Machine-learning estimates for real and hypothetical materials

When Pm-3n Nb3Sn(100) on Fm-3m RbCl(100) is calculated with ML-r²SCAN+rVV10 with HSE06 band edges (remark: this method failed a lab check), the Schottky barrier height for electrons is 1.47 eV.
When the Cu₂SnTe₃(010)/silver indium sulfide (101) interface is calculated with ML-r²SCAN+rVV10 with HSE06 band edges (remark: this method failed a lab check), the Schottky barrier height for electrons is 0.35 eV.
When the nickel ditelluride (0001)/cubic carbon(100) interface, lattice match 2 is calculated with ML-r²SCAN+rVV10 with HSE06 band edges (remark: this method failed a lab check), the Schottky barrier height for electrons is 4.04 eV.
We ran ML-r²SCAN+rVV10 with HSE06 band edges on Pm-3m TbHg(110) on P3121 BaZnO2(0001) (remark: this method failed a lab check; 4f levels left out) and found that its Schottky barrier height for electrons is 0.44 eV.